These calculated values have been blurred a little, so none is exact

CaF2 (Fm-3m), Cr migration by the interstitial mechanism, fluorite-type, charge +1, unpaired electrons: 5 | approximate HSE06 (remark: r2SCAN's barrier changed by -0.31 eV from the smaller supercell to the larger, so it may not be converged in the cell's size) | migration barrier for 3D diffusion: 1.3 eV